Learned estimates of DFT results for known or invented materials.

| formula | symmetry | functional | bulk modulus [GPa] |
|---|---|---|---|
| Mn5B3 | I4/mcm | ML-r2SCAN meta-GGA | 193 |
| PuCu2 | R-3m | ML-r2SCAN meta-GGA | 88 |
| SrCoF4 | I4/mcm | ML-r2SCAN+U | 76 |
| Mn15Ni5Te8S24 | Cc | ML-r2SCAN meta-GGA | 44.9 |
| Li3Hf2Zr3Ge3As2Rh5 | F-43m | ML-r2SCAN meta-GGA | 150 |
| Li3Cu13 | Amm2 | ML-r2SCAN meta-GGA | 116 |
| Ti5Ge2Te2 | Cmce | ML-r2SCAN meta-GGA | 104 |
| CaScAlSiO6 | P21/c | ML-r2SCAN meta-GGA | 129 |
| Zr3Rh2PdSn3 | P-62m | ML-r2SCAN meta-GGA | 150 |
| MgAgBi | Pnma | ML-r2SCAN+rVV10 | 56 |
| Fe3ZrN | Pm-3m | ML-r2SCAN meta-GGA | 178 |
| AgMgAsO4 | I-4 | ML-r2SCAN meta-GGA | 59 |
| NiNbVS6 | C2/m | ML-r2SCAN meta-GGA | 35.6 |
| Zr3Ga | Pm-3n | ML-r2SCAN meta-GGA | 104 |
| Hf8Ta8Cu5Pd5Pb4 | I4mm | ML-r2SCAN meta-GGA | 120 |
| BaSn2O3 | Pnma | ML-r2SCAN meta-GGA | 31.7 |